Surrogate-model predictions

With ML-r2SCAN+rVV10, we obtain for the interface between TiN(001) and Si-terminated Mo$_3$Si(110) (remark: this method has passed no lab check, and failed one on pairs that react) an interface separation energy of 1.75 J/m².

With ML-r2SCAN+rVV10, we obtain for a ThRh$_3$(100)/Lu(10-10) junction a work of separation per unit area of 5.39 J/m².

Calculations on Ca(111) on SrF2(110) (fluorite structure) with ML-r2SCAN+rVV10 (remark: this method failed a lab check: a work of adhesion's change between two substrates) yield an interface separation energy of 0.57 J/m².

With ML-r2SCAN+rVV10, we obtain for P-31m Ta2N(10-10) on I4/mcm Nb5Si3(100) a work of separation per unit area of 4.58 J/m².

Calculations on C2/m Ga2O3(100) on Pna21 BeSiN2(100) with ML-r2SCAN+rVV10 yield a work of separation per unit area of 1.8 J/m².

With ML-r2SCAN+rVV10, we obtain for a Re(0001)/Ca$_4$Sb$_2$O(001) junction (remark: this method failed a lab check: work of separation) a work of separation per unit area of 1.7 J/m².

With ML-r2SCAN+rVV10, we obtain for P4132 Nb3Al2C(110) on R-3m RbYS2(0001) (remark: this method failed a lab check: work of separation) a work of separation per unit area of 0.38 J/m².

With ML-r2SCAN+rVV10, we obtain for a trigonal La$_2$O$_3$(0001)/AgAlSe$_2$(101) junction a work of separation per unit area of 1.15 J/m².

Calculations on a CoAl(111)/PbI$_2$(0001) junction with ML-r2SCAN+rVV10 (remark: this method failed a lab check: work of separation) yield a work of separation per unit area of 1.06 J/m².

Calculations on a KAs(010)/Ag$_2$GeS$_3$(010) junction with ML-r2SCAN+rVV10 yield a work of separation per unit area of 0.58 J/m².

Calculations on an InBi(001)/InGaSb$_2$(100) [zincblende (110)] junction with ML-r2SCAN+rVV10 (remark: this method failed a lab check: work of separation) yield a work of separation per unit area of 0.42 J/m².

With ML-r2SCAN+rVV10, we obtain for a Bi$_2$Se$_3$(0001)/ZrS$_2$(0001) junction a work of separation per unit area of 0.23 J/m².

Calculations on a Ge$_2$ON$_2$(100)/K$_2$O(111) junction with ML-r2SCAN+rVV10 yield a work of separation per unit area of 1.24 J/m².

With ML-r2SCAN+rVV10, we obtain for the interface between Al$_3$Sc(111) and LaPO$_4$(001) (remark: this method failed a lab check: a work of adhesion's change between two substrates) an interface separation energy of 0.83 J/m².

Calculations on Fm-3m Cu(111) on Pna21 MgSiN2(100) with ML-r2SCAN+rVV10 (remark: this method failed a lab check: work of separation) yield a work of separation per unit area of 1.79 J/m².

Calculations on a TaS$_2$(0001)/Ag$_3$Sn(100) junction with ML-r2SCAN+rVV10 yield a work of separation per unit area of 0.96 J/m².